Estimates for ideal, clean interfaces

K2PdCl4 (111)/CaBr2 (110) interface by ML-estimated r²SCAN+rVV10 => work of separation per unit area 0.3 J m-2
MoB2 (01−12) with a TiAl (101) overlayer by ML-estimated r²SCAN+rVV10 (remark: this method has passed no lab check, and failed one on pairs that react) => interface separation energy 3.9 J m-2
SnSe2 (0001)/ZnCN2 (110) interface by ML-estimated r²SCAN+rVV10 => work of separation per unit area 0.3 J m-2
LiF (110) with a CuZn (110) overlayer by ML-estimated r²SCAN+rVV10 (remark: this method failed a lab check: a work of adhesion's change between two substrates) => interface separation energy 0.6 J m-2
Li (111)/Ru (10-11) interface by ML-estimated r²SCAN+rVV10 => work of separation per unit area 2.9 J m-2
SrAs (10-10)/GaSb (110) interface by ML-estimated r²SCAN+rVV10 => work of separation per unit area 1 J m-2
NiB (110)/TiN (100) interface by ML-estimated r²SCAN+rVV10 => work of separation per unit area 2.3 J m-2
Mo (111)/Nb3Au (111) interface by ML-estimated r²SCAN+rVV10 => work of separation per unit area 5.6 J m-2
Pa-3 PdSb2(110) on Pm-3n Cr3Si(110) by ML-estimated r²SCAN+rVV10 => work of separation per unit area 3.8 J m-2
Er (10-11)/MgB2 (10-10) interface by ML-estimated r²SCAN+rVV10 => work of separation per unit area 4.4 J m-2
Pnma BaCO3(001) on Pnnm OsAs2(010) by ML-estimated r²SCAN+rVV10 => work of separation per unit area 0.3 J m-2
Nb (100)/BaMg2Sb2 (10-11) interface by ML-estimated r²SCAN+rVV10 (remark: this method failed a lab check: work of separation) => work of separation per unit area 1.5 J m-2
Ni2B (211)/RuB2 (001) interface by ML-estimated r²SCAN+rVV10 => work of separation per unit area 3.8 J m-2
Bi2Te3 (0001)/MnSe (100) interface by ML-estimated r²SCAN+rVV10 => work of separation per unit area 0.4 J m-2
cubic TaN (100)/ScGe (001) interface by ML-estimated r²SCAN+rVV10 => work of separation per unit area 1.9 J m-2
Gd2BiO2 (001)/YbIn (100) interface by ML-estimated r²SCAN+rVV10 => work of separation per unit area 2.6 J m-2
Ti3AlN (110)/CuFeO2 (01-12) interface by ML-estimated r²SCAN+rVV10 (remark: this method failed a lab check: work of separation) => work of separation per unit area 3 J m-2
P42/nmc Nb4O5(100) on Cmc21 ZrGeTe4(010) by ML-estimated r²SCAN+rVV10 (remark: this method failed a lab check: work of separation) => work of separation per unit area 1.6 J m-2
YZn (100)/Ta2Ni (101) interface by ML-estimated r²SCAN+rVV10 => work of separation per unit area 3.8 J m-2
R-3m RbSmS2(10-11) on R-3m AgScO2(01-12) by ML-estimated r²SCAN+rVV10 => work of separation per unit area 0.6 J m-2
LuPO4 (110)/TiS3 (001) interface by ML-estimated r²SCAN+rVV10 => work of separation per unit area 0.2 J m-2
Bi2Ir2O7 (100)/HfGe2 (010) interface by ML-estimated r²SCAN+rVV10 => work of separation per unit area 2.8 J m-2
monoclinic MoO2 (010)/LuPO4 (110) interface by ML-estimated r²SCAN+rVV10 (remark: this method failed a lab check: work of separation) => work of separation per unit area 1 J m-2
NbB2 (10-11)/Ni3Ge (111) interface by ML-estimated r²SCAN+rVV10 => work of separation per unit area 3.6 J m-2